Learned estimates of DFT results for possibly hypothetical materials (not simulated directly):

a-SiTiO$_{x}$ (Si:Ti = 61:39) by ML-DFT (r2SCAN) (remark: a learned potential made the glass) => DC dielectric constant 7.39